A fitted model's guesses.

Compound, Symmetry, Functional, E_coh per atom [eV per atom]
orthorhombic Sr₂Cl₃F₁₃, "P2₁2₁2, orthorhombic", ML-r²SCAN, 2.9
monoclinic RbK₂TbF₆, "C2/m, monoclinic", ML-r²SCAN, 4.7
MnNb5Al2, I4/mmm, ML-r²SCAN, 5.5
cubic BaPd₃O₄, "Pm3̄n, cubic", ML-r²SCAN, 4.5
Ca2Be2SiGeO8, Pccn, ML-r²SCAN, 6.0
cubic TaNiRuZn, "F4̄3m, cubic", ML-r²SCAN, 5.4
tetragonal K₇Rh₃Os₂Ti₂O₁₂F₉, "P4/nmm, tetragonal", ML-r2SCAN+rVV10, 5.0
rhombohedral ErZr₄S₈, "R3̄m, rhombohedral", ML-r²SCAN, 5.9